Si:H glass (78 at.% Si and 22 at.% H, 2.288 g/cm3)
functional: ML-r²SCAN+rVV10
remark: a learned potential made the glass
energy of formation ΔE_f: 0.25 eV per atom

Ga2Co2Mg (P4/m, tetragonal), Mg_Ga–Ga_Mg double antisite, charge: 0
functional: ML-r2SCAN
E_f (close antisite pair): 0.89 eV

Rh3Tc2Ta6Sc6Mg7 (Cmcm, orthorhombic)
functional: ML-r2SCAN
bare plasma frequency ω_pl: 2.16 eV

In3AsS6 (R-3m, rhombohedral)
functional: ML-r²SCAN, quasi-harmonic to first order
r2SCAN-calculated average linear thermal expansivity at T = 300 K: 14.2 ×10⁻⁶ K⁻¹

AuDyO2 (R-3m, rhombohedral)
functional: ML-r2SCAN
high-frequency dielectric constant ε_∞ (r2SCAN): 5.17

La4Sc14Ni4Ir6Ru3 (C2/c), (102) surface
functional: ML-r2SCAN
surface formation energy: 1.44 J/m^2

AlBiS3 (P21/c, monoclinic)
functional: ML-r²SCAN and r²SCAN+rVV10
static k value: 20.9

orthorhombic magnesium tin nitride, (100) face
functional: an ML model of the study of adsorption in HSE06+D4 (starting from r²SCAN+rVV10's structures)
S adsorption energy (HSE06+D4): -0.91 eV

LiAg3Te (Pm-3m, cubic)
functional: ML-HSE06
predicted energy band gap: 0.00 eV

CaAl2SiO6 (P1)
functional: ML-r2SCAN
electron band mass: 0.46 m0

Au8Zn (I4/mmm)
functional: ML-r²SCAN, quasi-harmonic to first order
r2SCAN-calculated average linear thermal expansivity at T = 300 K: 17.8 ×10⁻⁶ K⁻¹

amorphous Sn58Ga34Zn8 oxide
functional: ML-r2SCAN
remark: a learned potential made the glass
static dielectric constant ε_0: 13.8